We used a machine-learned model to estimate what the named method would give for every value below; these are not calculations or measurements. Some random noise has been added.

Estimated pair binding energy (energy of the isolated neutral defects minus that of the neutral pair) for a defect pair in 4H-SiC with a single Al atom replacing Si next to an interstitial Ru atom (ML-predicted HSE06): 3.5 eV.
For the pairing energy (isolated neutral defects minus neutral pair, positive if bound) of a defect pair in AlAs with Zr at an interstitial site next to interstitial Cr, ML-predicted HSE06 yields about 1.4 eV.
Our ML-predicted HSE06 estimate of the pair binding energy (energy of the isolated neutral defects minus that of the neutral pair) for one Zr atom in place of a host Ti atom immediately neighbouring an interstitial B atom in SrTiO3 (I4/mcm) is 0.57 eV.
The entry for an empty Zn lattice site in zinc-blende ZnS after capturing one Al atom in an interstitial position records the ML-predicted HSE06 neutral binding energy (referenced to the two isolated neutral defects, positive if pairing is favoured) as 7.4 eV.
Here the neutral complex binding energy for a defect pair in TiO2 (P42/mnm) with one H atom in an interstitial position next to H at a site normally held by O is given by ML-predicted HSE06 as about 1.7 eV.
For one Zr atom adsorbed on the sheet as a nearest neighbour of substitutional Se on the S site in monolayer MoS2, the binding energy (energy released when two neutral defects form a neutral pair) expected from ML-predicted HSE06 is 0.52 eV.
If you need the pair binding energy (energy of the isolated neutral defects minus that of the neutral pair) for one Cr atom in place of a host Si atom and Ba at a site normally held by Si in adjacent positions in the SiC (F-43m) lattice, ML-predicted HSE06 gives about 0.6 eV.
With ML-predicted HSE06, the association energy (energy released on pairing, with all species neutral) for the nearest-neighbour pair of a single Mn interstitial and interstitial Zr in bixbyite In2O3 is -0.8 eV.
We consider a pair of adjacent defects in rutile TiO2 comprising interstitial Pt and F at an interstitial site, for which the ML-predicted HSE06 binding energy (separated minus paired, all defects neutral) is 3.2 eV.
In the case of As at a site normally held by N directly beside the S_N substitutional defect in BN (P63/mmc), the pair binding energy (neutral charge states, negative if unbound) from ML-predicted HSE06 is 1.3 eV.
With exchange and correlation described by ML-predicted HSE06, the neutral-state binding energy for Sc2O3 (Ia-3) containing the Fe interstitial and C at a site normally held by O as nearest neighbours is about 5.11 eV.
